README: all listed values are machine-learned estimates of what the stated method would give and should not be cited as calculations or measurements. Some random noise has been added.

If ML-predicted r2SCAN is used for the Cr_i defect at the interface of SiGe(110) with an overlayer of Tl (hcp) (remark: an idealized interface), the resulting minimum segregation energy (interface minus semiconductor interior, at the most favourable site) is about -1.1 eV.
For the best-site segregation energy (interface minus semiconductor interior) for a single W interstitial sitting between the V3Pt (relaxed from COD 1538794) film and the Si(111) surface (remark: an idealized interface), the ML-predicted r2SCAN value is -2.30 eV.
With the ML-predicted r2SCAN functional, the bulk-to-interface segregation energy for Sn substituting for Si sitting between the Gd5Si3 film and the Si(111) surface (remark: an idealized interface) works out to about -0.8 eV.
For the segregation energy (best interface site versus semiconductor bulk, negative values favour pile-up) for substitutional B placed at the W (bcc)-on-Si(111) interface (remark: an idealized interface), the ML-predicted r2SCAN value is -0.5 eV.
When the Zr5Si3/Ge(110) interface with the Li interstitial (remark: an idealized interface) is treated with ML-predicted r2SCAN, the segregation energy (dopant energy at the best interface site minus that inside the semiconductor) is -1.3 eV.
ML-predicted r2SCAN | Ta at an interstitial site at the interface of Si(110) with an overlayer of V3Ge (relaxed from COD 1538974) (remark: an idealized interface) | interfacial dopant segregation energy | -2.64 eV
Estimated segregation energy (energy change on moving the dopant from inside the semiconductor to its most stable interface site) for C on the Si sublattice at the interface of Si(111) with an overlayer of PtIn2 (remark: an idealized interface) (ML-predicted r2SCAN): about -0.6 eV.
[ML-predicted r2SCAN] The segregation energy (best interface site versus semiconductor bulk, negative values favour pile-up) for interstitial Zn at the Si(001) face beneath a layer of TaMoN (relaxed from COD 1525430) (remark: an idealized interface) is -1.6 eV.
The value we adopt for the ML-predicted r2SCAN segregation energy (best interface site versus semiconductor bulk, negative values favour pile-up) of one Ti atom in an interstitial position at the junction of LaB6 and Si(111) (remark: an idealized interface) is -1.4 eV.
With the ML-predicted r2SCAN functional, the interface segregation energy for Zr at an interstitial site at the interface between amorphous B0.9Hf0.1O1.55 and Si(001) (remark: an idealized interface; a learned potential made the glass) works out to -0.3 eV.
Within ML-predicted r2SCAN, the interface segregation energy (lowest-energy interface site minus semiconductor bulk site) for an interstitial S atom at the LaGe (relaxed from COD 7222537)/Si(110) interface (remark: an idealized interface) comes to about -3.3 eV.
For the Sc interstitial at an interface site in the amorphous Hf2La2O7/Si(001) stack (remark: an idealized interface; a learned potential made the glass), the ML-predicted r2SCAN best-site segregation energy is -2.9 eV.
The ML-predicted r2SCAN prediction for the dopant segregation energy of the Ti_i defect at the boundary between Si(001) and a film of V2B3 (remark: an idealized interface) is -2.4 eV.
We consider the Zr_i defect located at the Si(111)/PdGe (MnP type) boundary (remark: an idealized interface), for which the ML-predicted r2SCAN interface segregation energy (lowest-energy interface site minus semiconductor bulk site) is about -2.13 eV.
The ML-predicted r2SCAN value of the best-site segregation energy for In on a host lattice site in the interfacial region of NiAs/Ge(001) (remark: an idealized interface) is about -1.1 eV.
The ML-predicted r2SCAN data give the best-site segregation energy for a single B atom replacing Si where PdGe meets Si(111) (remark: an idealized interface) as -0.46 eV.
